# Estimates from a network trained on simulations for known or invented materials (not simulated directly)

ML-r²SCAN+rVV10 predicts that K3Na2LiP18 [P1] has a density of 1.95 g/cm³.
ML-DFT (r2SCAN) predicts that Sr2RuAu3Zr4 [P-4m2] has a reflectance (633 nm) of 50.3 %.
ML-r²SCAN+rVV10 predicts that PbGe4Te4Se [P21] has a highest phonon frequency of 204 cm-1.
ML-DFT (r2SCAN) gives CaLa3Y4Pd6Pt18 [P-1] a wavelength (dip in reflectance) of 538 nm.